None of the values below was calculated or measured; each is a machine-learned estimate of what the named method would yield. Some random noise has been added.

Next is ZnO containing an empty O lattice site and the As-on-O substitution as nearest neighbours, where ML-predicted HSE06 puts the pair binding strength (energy by which the neutral pair lies below its separate neutral constituents) at 0.93 eV.
Based on ML-predicted HSE06, the pair stabilization energy (energy saved by combining two neutral defects into a neutral complex) for a defect pair in polar orthorhombic HfO2 with interstitial W next to Mg on the Hf sublattice is estimated at about 6.30 eV.
Using ML-predicted HSE06, we find that the defect-pair binding energy (all species neutral, positive for attraction) for the Ti vacancy immediately neighbouring N at a site normally held by O in tetragonal SrTiO3 is 2.4 eV.
With exchange and correlation described by ML-predicted HSE06, the binding energy for an adsorbed Ni atom with one Re atom in place of a host W atom as its nearest neighbour in monolayer WS2 (remark: all defects neutral) is 1.61 eV.
Next is the 1NN complex of Se at a site normally held by O with an interstitial Ti atom in BeO (P63mc), where ML-predicted HSE06 puts the pair binding energy (energy of the isolated neutral defects minus that of the neutral pair) at -0.1 eV.
Note that the ML-predicted HSE06 binding energy (energy released when two neutral defects form a neutral pair) for the first-neighbour pair formed by one H atom in an interstitial position and Na at an interstitial site in TiO2 (I41/amd) is 0.5 eV.
In the case of the vanadium interstitial as a nearest neighbour of an interstitial vanadium atom in cuprite Cu2O, the association energy (energy released on pairing, with all species neutral) from ML-predicted HSE06 is 1.1 eV.
The ML-predicted HSE06 value of the neutral binding energy (referenced to the two isolated neutral defects, positive if pairing is favoured) for Fe at a site normally held by Hf immediately neighbouring a single O vacancy in polar orthorhombic HfO2 is about 4.8 eV.
With exchange and correlation described by ML-predicted HSE06, the pair binding energy (neutral charge states, negative if unbound) for one Zr atom in place of a host Ga atom and N at a site normally held by As in adjacent positions in the zinc-blende GaAs lattice is 1.28 eV.
Estimated pairing energy (isolated neutral defects minus neutral pair, positive if bound) for the 1NN complex of an extra Na atom between lattice sites with Se on the O sublattice in HfZrO4 (ML-predicted HSE06): 0.1 eV.
Result for Sn substituting for In next to an interstitial Ta atom in zinc-blende InP (remark: all defects neutral), ML-predicted HSE06 level, defect-defect binding energy: about -0.16 eV.
Method: ML-predicted HSE06; property: pair binding energy; structure: a single Mo atom replacing Al adjacent to an empty O lattice site in rhombohedral LaAlO3 (remark: all defects neutral); value: about 0.3 eV.
Evaluating the binding energy (separated minus paired, all defects neutral) for the nearest-neighbour pair of a single As atom replacing O and one As atom in place of a host Ti atom in rutile TiO2 with ML-predicted HSE06 gives about 1.92 eV.
Note on substitutional Ni on the Sc site immediately neighbouring B at an interstitial site in bixbyite Sc2O3: pair stabilization energy (energy saved by combining two neutral defects into a neutral complex) with ML-predicted HSE06 is 3.49 eV.
In the ML-predicted HSE06 description of Y occupying one Zn site as a nearest neighbour of one Ni atom in an interstitial position in ZnTe, the pair binding energy (neutral charge states, negative if unbound) is 0.6 eV.
For the pair binding energy for the Pt_i defect next to one B atom in place of a host W atom in bulk 2H-WSe2 (remark: all defects neutral), the ML-predicted HSE06 value is 3.28 eV.
